A fitted model's guesses for materials that may not exist:

Calculations on Ca9Fe6SeO18 (space group R3) with ML-r2SCAN+rVV10 yield an estimated band gap of 0.5 eV.
With ML-r2SCAN+rVV10, we obtain for CdSn2Te3 (space group P-3m1) an estimated band gap of 0.0 eV.
With ML-DFT (r2SCAN), we obtain for Y4Cr3Sn4 (space group R3) an estimated band gap of 0.0 eV.
Calculations on Ac2PtSiO6 (space group P2_1/c) with ML-DFT (r2SCAN) yield an estimated band gap of 2.0 eV.
With ML-DFT (r2SCAN), we obtain for Y12Ni5Ga (space group Immm) an estimated band gap of 0.0 eV.
With ML-DFT (r2SCAN), we obtain for TiCoRu2Ir2 (space group P3m1) an estimated band gap of 0.0 eV.
With ML-DFT (r2SCAN), we obtain for KNa2AgO2 (space group Pnnm) an estimated band gap of 2.2 eV.
Calculations on YAsSe (space group Pnma) with ML-DFT (r2SCAN) yield an estimated band gap of 0.0 eV.